NbMg3Zr3 (space group P2/m) was studied in ML-r2SCAN, where its ε″ (interband, 1.25 eV) equals 41.
Within ML-r²SCAN and HSE06, monoclinic CsVPt₂S₇ (space group C2, monoclinic) is found to have a largest thin-film piezoelectric coefficient e31,f of 0.4 C/m².
ErNi3Al (space group I4mm) was studied in ML-r2SCAN, where its theoretical density equals 8.4 g/cc.
monoclinic Y₂IrO₆ (space group P2₁/c, monoclinic) (at 300 K) was studied in ML-r2SCAN, where its percent of lattice heat conduction due to interband phonon tunneling equals 9.
Within ML-r²SCAN+U and HSE06, orthorhombic ScSnF₇ (space group Pnma, orthorhombic) is found to have an elastic stiffness C66 of 41 GPa.
Within ML-r²SCAN+rVV10, amorphous Si59P41 oxynitride with 51% N (remark: a learned potential made the glass) is found to have a cation coordination number (mean) of 4.0.
rhombohedral SbPS₄ (space group R3̄, rhombohedral) was studied in ML-r2SCAN, where its ΣI_IR equals 3952 km/mol.
ScZn2Bi2 (space group P-3m1) was studied in ML-r²SCAN+rVV10, where its reflectivity for light of wavelength 633 nm equals 52 %.
hexagonal ScZr₂NbN₄ (space group P6₃/mmc, hexagonal) was studied in ML-r2SCAN, where its mean sound speed equals 5.6 km s⁻¹.
Within ML-r2SCAN, Mg5IrSn2 (space group Pbam) is found to have a mean ε2 over 800–2500 nm (interband only, no Drude term) of 42.
monoclinic BaSn(AsO₄)₂ (space group C2/m, monoclinic) was studied in ML-r2SCAN, where its hole eff. mass (c direction) equals 3 m₀.
Ga2SbAs (space group P-4m2) was studied in ML-r²SCAN+rVV10 and r²SCAN, where its elastic stiffness C44 equals 49 GPa.
monoclinic MgInNbO₅ (space group C2/c, monoclinic) was studied in ML-HSE06, where its refractive index equals 2.0.
cubic TlIn₂S₄ (space group Fd3̄m, cubic) was studied in ML-PBEsol, where its D(EF) equals 0.34 per eV per atom.
CsPd2O3 (space group R-3m) was studied in ML-r²SCAN+SOC, where its spin splitting of the valence band equals 0.0 meV.
trigonal Ti₃V₉Ni₃₈Pt₆ (space group P3̄, trigonal) was studied in ML-r2SCAN, where its reflectivity for light of wavelength 633 nm equals 67 %.
orthorhombic NbPdSi (space group Amm2, orthorhombic) was studied in ML-r2SCAN, where its elastic stiffness C66 equals 114 GPa.
Within ML-r²SCAN+U, LaCoAgF6 (space group Amm2) is found to have an electron effective mass along c of 0.7 m₀.
Within ML-r2SCAN, triclinic InRu(CO₄)₂ (space group P1̄, triclinic) is found to have a θD of 452 K.
Within ML-HSE06+SOC, the interface of GaP₀.₅As₀.₅ with ZnS₀.₅Se₀.₄₃₇₅Te₀.₀₆₂₅ grown on GaAs(001) is found to have a predicted energy gap of ZnS₀.₅Se₀.₄₃₇₅Te₀.₀₆₂₅ of 2.4 eV.
orthorhombic Al₂VO₄ (space group Pbcm, orthorhombic) was studied in ML-r²SCAN+U+rVV10, where its magnetic moment per atom equals 0.00 μB/atom.
monoclinic Rb₂Re₃S₆ (space group C2/c, monoclinic) (at 300 K) was studied in ML-r2SCAN, where its ω at 90% κph accumulation equals 106 1/cm.
monoclinic Ba₃Mg₂Ni₄ (space group C2/m, monoclinic) was studied in ML-r2SCAN, where its solar absorptance at zero transmittance equals 44 %.
monoclinic Al₂Ge₂O₇ (space group C2/c, monoclinic) (at 300 K) was studied in ML-r2SCAN, where its percentage contribution of four-phonon processes to the scattering of heat-carrying phonons equals 10.
Within ML-r2SCAN, tetragonal ThCr₄Al₈ (space group I4/mmm, tetragonal) is found to have a mean ε2 over 800–2500 nm (interband only, no Drude term) of 38.
LiCu2Ge (space group Fm-3m) was studied in ML-r2SCAN, where its magnetic moment per atom equals 0.00 μB/atom.
the interface of Zn₀.₆₂₅Hg₀.₃₇₅Se with GaSb₀.₁₂₅As₀.₈₇₅ grown on GaAs(001) was studied in ML-HSE06+SOC, where its predicted energy gap of Hg₀.₃₇₅Zn₀.₆₂₅Se equals 1.1 eV.
Within ML-r²SCAN+SOC, monoclinic Si₁₂H₁₇N₃O₂S (space group Pc, monoclinic) is found to have a r2SCAN band gap with spin-orbit coupling of 3.1 eV.
Within ML-r2SCAN, Cr3CuNi12 (space group P4/mmm) is found to have a DOS(EF) of 1.1 per eV per atom.
Within ML-r²SCAN+rVV10, Fd-3m Si(110) on Pm-3m NiAl(110) is found to have a minimum atom–atom distance between film and substrate of 2.2 Å.
Within ML-r2SCAN, hexagonal La₂CrAl₃ (space group P6₃/mmc, hexagonal) is found to have an ε″ (interband, 1.5 eV) of 33.
A neutral N vacancy in Sc7Ti22NbW3N33 (space group Cm) was studied in ML-r2SCAN, where its change in net magnetic moment per vacancy equals 0.00 μB.